These calculated values have been blurred a little, so none is exact

According to approximate HSE06, the nearest-neighbour configuration of one La atom in place of a host Hf atom and N substituting for O in monoclinic HfO2 (space group P21/c) (remark: the host may rearrange around La_Hf–N_O(+3); La_Hf–N_O(+2) has rearranged away from the named sites; the host may rearrange around La_Hf–N_O(+2)) has a distance of the +3/+2 level below the conduction band of 4.08 eV. According to approximate HSE06, Mg on Si's site next to O on N's site in β-Si3N4 (remark: the host may rearrange around Mg_Si–O_N(-3)) has a -1/-3 transition level relative to the CBM (downward) of 0 eV. According to approximate HSE06, F on C's site next to Mg on Si's site in 4H-SiC has a +1/-1 transition level relative to the CBM (downward) of 1.18 eV. At the approximate HSE06 level, tantalum in place of one hafnium atom next to a zirconium vacancy in HfZrO4 (space group Pc) (an ordered alloy) (remark: Ta_Hf–v_Zr can rearrange into a lower defect) shows a -3/-4 thermodynamic level below the CBM of 0.26 eV. At the approximate HSE06 level, a single N interstitial with a single Bi atom replacing Si as its nearest neighbour in diamond cubic Si (space group Fd-3m) shows a charge transition level (+1/0) below the conduction band minimum of 1.31 eV.